Surrogate-model predictions for possibly hypothetical materials:

CuGa2 on top of Si (001), with interfacial Ge | ML-r2SCAN | interface energy 0.81 J/m²
Er on top of InGaP2 (110) | ML-r2SCAN | interface energy -3.59 J/m²
PtSi on ZnTe(001) | ML-r2SCAN | interface energy 0.83 J/m²
NbNi3 on top of diamond (110) | ML-r2SCAN | interface energy 3.83 J/m²
NbN on top of ZnS (110) | ML-r2SCAN | interface energy 0.42 J/m²
PtPb4 on top of InAlP2 (110) | ML-r2SCAN | interface energy 0.68 J/m²
Eu on top of N-terminated diamond (110) | ML-r2SCAN | interface energy 3.54 J/m²
ScSn2 on Ge(111) | ML-r2SCAN | interface energy 0.23 J/m²
Y2Au on top of H-terminated diamond (001) | ML-r2SCAN | interface energy 1.17 J/m²
ScCu2Ga on top of O-terminated diamond (001) | ML-r2SCAN | interface energy -4.91 J/m²
VNi2 on top of In2AsP (110) | ML-r2SCAN | interface energy 0.67 J/m²
Mo2B on top of CdZnTe2 (110) | ML-r2SCAN | interface energy 1.75 J/m²